Machine-learning estimates, not calculations

* tetragonal ZrO2, interstitial W, q = +2: ML-estimated r2SCAN migration barrier 2.51 eV